amorphous S6Sb7As5Te82; ML-r2SCAN+D3 (remark: a learned potential made the glass); formation energy 0.09 eV/atom